{"compound": "tetragonal Rh3Fe4Si", "space_group": "I4/mmm", "method": "ML-r2SCAN", "bulk modulus [GPa]": 209}
{"compound": "Dion–Jacobson layered perovskite Ta3Sr2RbO10", "method": "ML-r2SCAN", "bulk modulus [GPa]": 96}
{"compound": "Lu2Ir2O7", "space_group": "Fd-3m", "method": "ML-PBEsol", "bulk modulus [GPa]": 228}
{"compound": "tetragonal Sn2Zn8Sc3Ge2", "space_group": "P4/mmm", "method": "ML-r2SCAN", "bulk modulus [GPa]": 82}
{"compound": "orthorhombic Y2CaSe4", "space_group": "Aem2", "method": "ML-r²SCAN+rVV10", "bulk modulus [GPa]": 58}
{"compound": "Sc3HfTe4", "space_group": "P-3m1", "method": "ML-r²SCAN+D4", "bulk modulus [GPa]": 75}
{"compound": "tetragonal Cu3Si16Sb", "space_group": "P4/mbm", "method": "ML-r2SCAN", "bulk modulus [GPa]": 94}
{"compound": "Ag2Zn9Al", "space_group": "P4/mmm", "method": "ML-r2SCAN", "bulk modulus [GPa]": 93}
{"compound": "hexagonal CoNdSi", "space_group": "P-62m", "method": "ML-r2SCAN", "bulk modulus [GPa]": 87}
{"compound": "monoclinic Zn3Cr4Ti2C3", "space_group": "C2/c", "method": "ML-r2SCAN", "bulk modulus [GPa]": 149}
{"compound": "trigonal CoAl2Mn3O9", "space_group": "P-3m1", "method": "ML-r2SCAN", "bulk modulus [GPa]": 222}
{"compound": "tetragonal Ga2ZnCuLa", "space_group": "I-4m2", "method": "ML-r2SCAN", "bulk modulus [GPa]": 87}
{"compound": "Ca5AlGa2Ag10Sn5", "space_group": "Pmm2", "method": "ML-r2SCAN", "bulk modulus [GPa]": 63}
{"compound": "C13H19NO", "space_group": "I41/a", "method": "ML-r²SCAN+U+rVV10", "bulk modulus [GPa]": 11.6}
{"compound": "rhombohedral PbMg5Li3Sb3", "space_group": "R3m", "method": "ML-r²SCAN+rVV10", "bulk modulus [GPa]": 41.4}
{"compound": "monoclinic MgBa3Ca", "space_group": "C2/m", "method": "ML-r2SCAN", "bulk modulus [GPa]": 10.9}
{"compound": "hexagonal NiY6Sb2", "space_group": "P-62m", "method": "ML-r²SCAN+rVV10", "bulk modulus [GPa]": 66}
{"compound": "orthorhombic Ni8LiSi2", "space_group": "Immm", "method": "ML-r2SCAN", "bulk modulus [GPa]": 187}
{"compound": "TaW2B", "space_group": "I41/amd", "method": "ML-LDA", "bulk modulus [GPa]": 331}
{"compound": "trigonal TiPr2O5", "space_group": "P3_1", "method": "ML-r²SCAN+rVV10", "bulk modulus [GPa]": 136}
{"compound": "tetragonal Pd6AlMn", "space_group": "P4/mmm", "method": "ML-r2SCAN", "bulk modulus [GPa]": 170}
{"compound": "In2P2S6", "space_group": "Pnma", "method": "ML-r²SCAN+rVV10", "bulk modulus [GPa]": 26.0}
{"compound": "hexagonal IrCo3", "space_group": "P-6m2", "method": "ML-r2SCAN", "bulk modulus [GPa]": 245}
{"compound": "trigonal IrPtCaO6", "space_group": "P312", "method": "ML-r2SCAN", "bulk modulus [GPa]": 108}